Surrogate-model predictions for possibly hypothetical materials

Cu$_2$ZnPbSe$_2$S$_2$ [Pmn2$_1$], $\mathrm{Tl_{Cu}}$ defect; ML-HSE06 hybrid DFT (remark: further charges may be stable); transition level ε(0/1+) measured down from the CBM: 0.1 eV
Ca$_8$ZrTa$_2$O$_{15}$ [P6$_3$/m], $\mathrm{V_{O}}$ defect; ML-r2SCAN with HSE06 band edges (remark: further charges may be stable); transition level ε(0/1+) measured down from the CBM: 1.3 eV
Ti2Ni2GaSb [I-42d], Se on Sb's site; ML-r2SCAN with HSE06 band edges (remark: further charges may be stable); transition level ε(0/1+) measured down from the CBM: 0.0 eV
Ga$_2$Se$_3$ [P4$_1$], $\mathrm{Ge_{Ga}}$ defect; ML-r2SCAN with HSE06 band edges (remark: further charges may be stable); transition level ε(0/1+) measured down from the CBM: 0.9 eV
BaSc$_2$TeSe$_3$ [Cmcm], $\mathrm{La_{Ba}}$ defect; ML-DD-RSH-CAM (remark: further charges may be stable); transition level ε(0/1+) measured down from the CBM: 0.0 eV
Be2Zn3In5As5S5 [P-6m2], interstitial H; ML-HSE06 hybrid DFT (remark: further charges may be stable); transition level ε(0/1+) measured down from the CBM: 0.2 eV
Sr3Si2As4 [P21/m], O on As's site; ML-DD-RSH-CAM (remark: further charges may be stable); transition level ε(0/1+) measured down from the CBM: 0.1 eV
InAlP$_2$ [P$\bar{4}$m2], $\mathrm{P_{Al}}$ defect; ML-r2SCAN with HSE06 band edges (remark: further charges may be stable); transition level ε(0/1+) measured down from the CBM: 1.0 eV
Ba$_3$In$_2$O$_6$ [I4/mmm], $\mathrm{Si_{In}}$ defect; ML-HSE06 hybrid DFT (remark: further charges may be stable); transition level ε(0/1+) measured down from the CBM: 0.0 eV
CdSc$_2$S$_4$ [Fd$\bar{3}$m], $\mathrm{Cd_{S}}$ defect; ML-HSE06 hybrid DFT (remark: further charges may be stable); transition level ε(0/1+) measured down from the CBM: 0.0 eV
HgCdTe$_2$ [P3m1], $\mathrm{H_{i}}$ defect; ML-HSE06 hybrid DFT (remark: further charges may be stable); transition level ε(0/1+) measured down from the CBM: 0.0 eV
Cd2SnSiP4 [I-4], Sc on Cd's site; ML-HSE06 hybrid DFT (remark: further charges may be stable); transition level ε(0/1+) measured down from the CBM: 0.2 eV
Sb$_2$AsS$_2$ [C2/m], $\mathrm{Cl_{S}}$ defect; ML-HSE06 hybrid DFT (remark: further charges may be stable); transition level ε(0/1+) measured down from the CBM: 0.0 eV
La$_4$V$_2$O$_{11}$ [P$\bar{1}$], $\mathrm{H_{i}}$ defect; ML-HSE06 hybrid DFT (remark: further charges may be stable); transition level ε(0/1+) measured down from the CBM: 1.5 eV
Ga2SbSe4 [P4/nnc], interstitial H; ML-r2SCAN+rVV10 with HSE06 band edges (remark: further charges may be stable); transition level ε(0/1+) measured down from the CBM: 1.2 eV
Al$_7$BN$_8$ [Cm], $\mathrm{Si_{Al}}$ defect; ML-r2SCAN with HSE06 band edges (remark: further charges may be stable); transition level ε(0/1+) measured down from the CBM: 0.3 eV
Ba$_2$Ga$_6$O$_{11}$ [P2$_1$], $\mathrm{Nb_{Ba}}$ defect; ML-r2SCAN with HSE06 band edges (remark: further charges may be stable); transition level ε(0/1+) measured down from the CBM: 0.8 eV
Zn$_2$TeS [Cm], $\mathrm{Mg_{Zn}}$ defect; ML-r2SCAN with HSE06 band edges (remark: further charges may be stable); transition level ε(0/1+) measured down from the CBM: 2.4 eV
Ba$_5$SiGe$_3$ [Pmn2$_1$], $\mathrm{Ni_{Ge}}$ defect; ML-HSE06 hybrid DFT (remark: further charges may be stable); transition level ε(0/1+) measured down from the CBM: 0.5 eV
Zr3N4 [P63/m], N vacancy; ML-r2SCAN with HSE06 band edges (remark: further charges may be stable); transition level ε(0/1+) measured down from the CBM: 0.0 eV
RuTe$_2$ [Pa$\bar{3}$], $\mathrm{F_{Te}}$ defect; ML-r2SCAN with HSE06 band edges (remark: further charges may be stable); transition level ε(0/1+) measured down from the CBM: 0.0 eV
W$_2$MoSe$_6$ [P$\bar{6}$m2], $\mathrm{Re_{Mo}}$ defect; ML-r2SCAN+rVV10 with HSE06 band edges (remark: further charges may be stable); transition level ε(0/1+) measured down from the CBM: 0.5 eV
BaSi$_6$N$_8$ [Imm2], $\mathrm{C_{N}}$ defect; ML-HSE06 hybrid DFT (remark: further charges may be stable); transition level ε(0/1+) measured down from the CBM: 4.2 eV
Al$_{11}$O$_{15}$N [P1], $\mathrm{C_{N}}$ defect; ML-HSE06 hybrid DFT (remark: further charges may be stable); transition level ε(0/1+) measured down from the CBM: 4.3 eV
CaMg$_2$Sb$_2$ [P$\bar{3}$m1], $\mathrm{Te_{Sb}}$ defect; ML-r2SCAN+rVV10 with HSE06 band edges (remark: further charges may be stable); transition level ε(0/1+) measured down from the CBM: 0.0 eV
Sc2Se3 [C2/m], Zn on Sc's site; ML-HSE06 hybrid DFT (remark: further charges may be stable); transition level ε(0/1+) measured down from the CBM: 1.4 eV
Cu$_2$CdGeTeS$_3$ [C2], $\mathrm{Sb_{Ge}}$ defect; ML-HSE06 hybrid DFT (remark: further charges may be stable); transition level ε(0/1+) measured down from the CBM: 0.5 eV
CdGaOP [Pca2$_1$], $\mathrm{Ga_{Cd}}$ defect; ML-r2SCAN with HSE06 band edges (remark: further charges may be stable); transition level ε(0/1+) measured down from the CBM: 0.0 eV
BaNb$_2$O$_6$ [Pbcn], $\mathrm{N_{O}}$ defect; ML-r2SCAN with HSE06 band edges (remark: further charges may be stable); transition level ε(0/1+) measured down from the CBM: 3.0 eV
BiScIn$_2$O$_6$ [R3], $\mathrm{F_{O}}$ defect; ML-r2SCAN with HSE06 band edges (remark: further charges may be stable); transition level ε(0/1+) measured down from the CBM: 0.6 eV
InP [F-43m], Si on P's site; ML-HSE06 hybrid DFT (remark: further charges may be stable); transition level ε(0/1+) measured down from the CBM: 1.4 eV
CaCuAs [P63/mmc], interstitial Cu; ML-r2SCAN with HSE06 band edges (remark: further charges may be stable); transition level ε(0/1+) measured down from the CBM: 0.1 eV